Estimated by a model fitted to DFT

{"compound": "Co2FeSi(111) (Fm-3m) on a gallium selenide (0001) (P-6m2) substrate", "method": "ML-estimated r²SCAN+rVV10", "remark": "this method failed a lab check: work of separation", "work of separation [J/m²]": 1.11}